# Neural-network predictions for materials that may not exist (not simulated directly)

crystal & theory & density [g/cm³] \\
\hline
amorphous Ta47Si45Sc8 oxide & an ML model of a learned potential & 4.60 \\
amorphous Sb71Al29 oxynitride with 20% N & an ML model of a learned potential & 4.70 \\